Approximate values: calculated results with some random noise added.

The segregation energy from the bulk that approximate r2SCAN (VASP, unrelaxed, k points: 4) assigns to P-doped a-Ni0.50(Si,Ge)0.50/Si0.5Ge0.5 contact sample 3 (dopant on Si site 1, layer 4, neighbors: 4 Si) is -0.67 eV.
Going by approximate DFT (r2SCAN), the transition level above valence band (+6/+5) for nitrogen at the oxygen position next to phosphorus at the silicon position in zircon-type hafnium silicate (remark: N_O–P_Si(+6) may not be converged; N_O–P_Si(+5) may not be converged; the host may rearrange around N_O–P_Si(+6)) should be about -0.81 eV.
Q: What is the approximate r2SCAN+rVV10 with HSE06 band edges hole barrier for Pt2Si(101) [I4/mmm] deposited on HfS2(0001) [P-3m1] (remark: this method failed a lab check: a barrier's change between two metals on one substrate)? A: about 1.6 eV.
With approximate DFT (r2SCAN), the vacancy formation energy for diffusion of aluminum-site molybdenum via aluminum vacancies in aluminum is 0.6 eV.
Question: For sulfur at the phosphorus position next to sulfur at the phosphorus position in indium phosphide, what is the lowest energy found relative to the nearest pair (charge +2, 5.91 Å apart) in approximate DFT (r2SCAN)? Answer: about -0.2 eV.
What does approximate DFT (r2SCAN) give for the free energy of segregation to grain boundaries of Pt with Br in solid solution (500 K)? about -1.02 eV.
We consider PbHfO3/KTaO3, strained to BiSc0.25In0.75O3 (001) (remark: this method failed a lab check: barrier for electrons), for which the approximate dielectric-dependent hybrid+SOC electron barrier from the first layer into the second is -0.7 eV.
When B on Ga's site next to Se on As's site in zinc-blende GaAs (F-43m) (remark: at or just beyond a band edge in HSE06) is treated with approximate hybrid DFT (HSE06), the transition level above valence band (+1/0) is 1.0 eV.
